Estimates for ideal, clean interfaces

1. Cmcm Hf3AlN(021) on I-42d CuGaSe2(101): ML-r2SCAN+rVV10 (remark: this method failed a lab check: work of separation) work of separation W_sep 2.3 J/m2
2. NbGa3(001) on a PrPt2(100) substrate: ML-r2SCAN+rVV10 work of separation W_sep 3.32 J/m2
3. ScAs(100) on a Cu3Au(111) substrate: ML-r2SCAN+rVV10 work of separation W_sep 1.69 J/m2
4. Fm-3m Li2S(111) on Fm-3m Li2Te(111): ML-r2SCAN+rVV10 work of separation W_sep 0.36 J/m2
5. Pm-3m Ni3Ge(111) on P42/nmc ZrO2(001): ML-r2SCAN+rVV10 (remark: this method failed a lab check: work of separation) work of separation W_sep 1.14 J/m2
6. CoSn2(101) on a MoB(001) substrate: ML-r2SCAN+rVV10 work of separation W_sep 2.47 J/m2
7. I4/mmm Th2N2Te(103) on F-43m DyNiSb(110): ML-r2SCAN+rVV10 work of separation W_sep 1.22 J/m2
8. Im-3m Na(110) on P4/nmm PrOCl(001): ML-r2SCAN+rVV10 (remark: this method failed a lab check: work of separation) work of separation W_sep 0.24 J/m2
9. Pd3Te2(021) on a Ti3Al(0001) substrate: ML-r2SCAN+rVV10 work of separation W_sep 3.45 J/m2
10. Yb(100) on a Fe3O4(100) substrate: ML-r2SCAN+rVV10 work of separation W_sep 2.26 J/m2
11. Pm-3m TmAu(100) on P42/n Nb3Si(110): ML-r2SCAN+rVV10 work of separation W_sep 3.58 J/m2
12. P63/mmc RhTe(10-10) on F-43m BeS(110): ML-r2SCAN+rVV10 (remark: this method failed a lab check: work of separation) work of separation W_sep 0.25 J/m2